Surrogate-model predictions

surrogate r²SCAN+rVV10 predicts that c-BN(111)A/hexagonal BaAgP(0001) has a W_sep of 1.1 J m⁻².
surrogate r²SCAN+rVV10 gives cubic ScSe(100)/cubic HfPdSn(100) (remark: this method failed a lab check: work of separation) a W_sep of 1.33 J m⁻².
surrogate r²SCAN+rVV10 gives monoclinic HfTe3(001)/hexagonal Be(10-10) a W_sep of 0.72 J m⁻².
surrogate r²SCAN+rVV10 gives cubic MgPd(100)/tetragonal ZrSiS(001) a W_sep of 1.49 J m⁻².
surrogate r²SCAN+rVV10 predicts that hexagonal WC(10-10)/monoclinic Ba2ZnO3(001) (remark: this method failed a lab check: work of separation) has a W_sep of 1.37 J m⁻².
surrogate r²SCAN+rVV10 gives hexagonal Ti(10-11)/fcc Au(111) a W_sep of 4.21 J m⁻².
surrogate r²SCAN+rVV10 predicts that P42/mnm Ti2N(210) on P6/mmm La10Si8O3(10-10) has a W_sep of 2.62 J m⁻².
surrogate r²SCAN+rVV10 gives Fd-3m C(100) on Cmcm Sr3Sn2O7(100) a W_sep of 1.58 J m⁻².
surrogate r²SCAN+rVV10 gives bcc Ta(110)/chalcopyrite CuBS2(101) (remark: this method failed a lab check: work of separation) a W_sep of 3.04 J m⁻².
surrogate r²SCAN+rVV10 predicts that Pm-3m RuAl(100) on Pnma FeB(110) has a W_sep of 5.4 J m⁻².
surrogate r²SCAN+rVV10 gives Fm-3m ZrC(100) on I4/mcm BaTe2(112) (remark: this method failed a lab check: work of separation) a W_sep of 0.84 J m⁻².
surrogate r²SCAN+rVV10 gives Sr(001) on Ga-ended Ti2GaC(0001) (211 MAX structure) (remark: this method has passed no lab check, and failed one on pairs that react) a W_sep of 1.62 J m⁻².
surrogate r²SCAN+rVV10 gives orthorhombic K2Se3(010)/cubic KMgF3(100) a W_sep of 0.57 J m⁻².
surrogate r²SCAN+rVV10 gives cubic YPt3(111)/monoclinic MoO2(10-1) a W_sep of 1.59 J m⁻².
surrogate r²SCAN+rVV10 gives rock-salt ThSe(100)/monoclinic TaAs2(20-1) a W_sep of 2.01 J m⁻².
surrogate r²SCAN+rVV10 predicts that Sr(001) on Al-ended Ti3AlC2(0001) (312 MAX structure) (remark: this method has passed no lab check, and failed one on pairs that react) has a W_sep of 1.38 J m⁻².
surrogate r²SCAN+rVV10 gives fcc Pd(100)/paraelectric BaAl2O4(0001) (remark: this method failed a lab check: work of separation) a W_sep of 1.34 J m⁻².
surrogate r²SCAN+rVV10 predicts that Cr(110) on a Si-ended X1 oxyorthosilicate-type La2SiO5(010) substrate (remark: this method failed a lab check: a work of adhesion's change between two substrates) has a W_sep of 1.16 J m⁻².
surrogate r²SCAN+rVV10 predicts that fcc Cu(100)/rhombohedral NaInS2(10-14) (remark: this method failed a lab check: work of separation) has a W_sep of 1.22 J m⁻².
surrogate r²SCAN+rVV10 predicts that C15 MgCu2(111)/cubic CsPbBr3(100) (remark: this method failed a lab check: work of separation) has a W_sep of 0.98 J m⁻².
surrogate r²SCAN+rVV10 gives hexagonal LiO(10-10)/orthorhombic Bi2O2S(110) a W_sep of 0.43 J m⁻².
surrogate r²SCAN+rVV10 gives orthorhombic RuB2(001)/fcc Au(110) a W_sep of 3.15 J m⁻².
surrogate r²SCAN+rVV10 gives rhombohedral Sr2NI(11-20)/rhombohedral Bi2Te3(0001) a W_sep of 0.37 J m⁻².
surrogate r²SCAN+rVV10 gives Pm-3m Cu3Au(100) on Pm-3m TmTl(100) a W_sep of 3.19 J m⁻².
surrogate r²SCAN+rVV10 gives fcc Pt(111)/rutile RuO2(101) a W_sep of 1.95 J m⁻².
surrogate r²SCAN+rVV10 predicts that L12 NbRh3(111)/cubic Co2MnGa(100) has a W_sep of 4.98 J m⁻².
surrogate r²SCAN+rVV10 predicts that Fm-3m PtIn2(111) on R-3m Ca2AsI(0001) (remark: this method failed a lab check: work of separation) has a W_sep of 0.31 J m⁻².
surrogate r²SCAN+rVV10 predicts that tetragonal Ta3B2(100)/tetragonal Mo3B2(100) has a W_sep of 7.57 J m⁻².
surrogate r²SCAN+rVV10 predicts that tetragonal MnPd(001)/bcc Cs(100) has a W_sep of 1.12 J m⁻².
surrogate r²SCAN+rVV10 predicts that L12 NbIr3(100)/orthorhombic PtF4(010) (remark: this method failed a lab check: work of separation) has a W_sep of 4.27 J m⁻².
surrogate r²SCAN+rVV10 gives cubic IrP3(100)/orthorhombic BiInO3(110) a W_sep of 1.4 J m⁻².
surrogate r²SCAN+rVV10 predicts that cubic Ca(111)/orthorhombic BaSiO3(001) (remark: this method failed a lab check: work of separation) has a W_sep of 0.7 J m⁻².